# Machine-learning estimates for real and hypothetical materials (not simulated directly)

[ML-r²SCAN] PdAuCa₆ in I4/mmm: width of hyperbolic range = 0.00 eV
[ML-r²SCAN] La₂Si₂Ir₂Au₅ in I4̄m2: width of hyperbolic range = 0.00 eV
[ML-r²SCAN] Pd₆La₂As in R3̄c: width of hyperbolic range = 0.00 eV
[ML-r²SCAN] WZr₄C₅ in C2/m: width of hyperbolic range = 0.00 eV
[ML-r²SCAN] MoRh4Sn3 in I4/mmm: width of hyperbolic range = 0.00 eV
[ML-r²SCAN] Pb₄RuBi in I4/mcm: width of hyperbolic range = 0.00 eV
[ML-r²SCAN] AgYbO₂ in Pmma: width of hyperbolic range = 0.00 eV
[ML-r²SCAN] GaPtSr in P6̄2m: width of hyperbolic range = 0.00 eV
[ML-r²SCAN+rVV10] Au₃Bi₆Sc₃PrBa₂ in P2₁/m: width of hyperbolic range = 0.00 eV
[ML-r²SCAN] SiCuPt₄ in P4̄2m: width of hyperbolic range = 0.00 eV
[ML-r²SCAN] PdIr₂WCa₆ in C2: width of hyperbolic range = 0.00 eV
[ML-r²SCAN] LaZrIr2Al in I-4m2: width of hyperbolic range = 0.00 eV
[ML-r²SCAN] ZnAg₂Cu₅ in I4/mmm: width of hyperbolic range = 0.00 eV
[ML-r²SCAN] PdCa₃Si₃ in Cmcm: width of hyperbolic range = 0.11 eV
[ML-r²SCAN] Ni₂Ti₅ in C2/c: width of hyperbolic range = 0.00 eV
[ML-r²SCAN] ZrNi₈BW₂ in I4/mmm: width of hyperbolic range = 0.00 eV
[ML-r²SCAN] Ag₅CuLaGeF₇ in P4̄m2: width of hyperbolic range = 0.81 eV
[ML-r²SCAN] ZnIrY₂C in P4/mmm: width of hyperbolic range = 0.00 eV
[ML-r²SCAN] Ru₆ScGe₄ in P6̄m2: width of hyperbolic range = 0.00 eV
[ML-r²SCAN+rVV10] BaPtAuBi2 in P21/m: width of hyperbolic range = 0.00 eV
[ML-r²SCAN] Sc₃Zr₇C₉ in Pnma: width of hyperbolic range = 0.00 eV
[ML-r²SCAN] Sn₁₁NiMg₁₂Sr₂ in P3̄m1: width of hyperbolic range = 0.00 eV
[ML-r²SCAN] FeMg₃ in Cmmm: width of hyperbolic range = 0.00 eV
[ML-r²SCAN] BaInZnSc in R3m: width of hyperbolic range = 0.00 eV